Estimates for ideal, clean interfaces

I-43m Pd16S7(110)/F-43m silicon carbide (110) interface / surrogate r²SCAN+rVV10 (remark: this method failed a lab check: work of separation) / ideal work of separation 3.07 J/m²
Pm-3m RuAl(100) on Pa-3 PdAs2(110) / surrogate r²SCAN+rVV10 / ideal work of separation 4.15 J/m²
P-6m2 NbN(10-10) on Pm-3m TiTc(111) / surrogate r²SCAN+rVV10 / ideal work of separation 3.31 J/m²
I41/amd Mo2N(001) on P63/mmc MnSb(10-10) / surrogate r²SCAN+rVV10 / ideal work of separation 2.2 J/m²